AgMnFeGa (space group I-4m2) by ML-DFT-r2SCAN → maximum ρλ over the transport axes 15.6 ×10⁻¹⁶ Ω m²
Cr2 F1 O3 (space group Imma) by ML-r2SCAN+U → maximum ρλ over the transport axes 61 ×10⁻¹⁶ Ω m²
B2 Ba1 Os2 (space group I4/mmm) by ML-DFT-r2SCAN → maximum ρλ over the transport axes 93 ×10⁻¹⁶ Ω m²
Sc3RhSn3 (space group Immm) by ML-DFT-r2SCAN → maximum ρλ over the transport axes 34.3 ×10⁻¹⁶ Ω m²
Au2 Mg2 Ru3 (space group C2/m) by ML-DFT-r2SCAN → maximum ρλ over the transport axes 35.9 ×10⁻¹⁶ Ω m²
Y2Ag2Au (space group C2/m) by ML-DFT-r2SCAN → maximum ρλ over the transport axes 26.1 ×10⁻¹⁶ Ω m²
Ga4 Ni1 Pd2 Sc1 (space group R-3m) by ML-DFT-r2SCAN → maximum ρλ over the transport axes 20.5 ×10⁻¹⁶ Ω m²
La2 Sb1 Sn1 (space group Cmcm) by ML-r2SCAN+rVV10 → maximum ρλ over the transport axes 78 ×10⁻¹⁶ Ω m²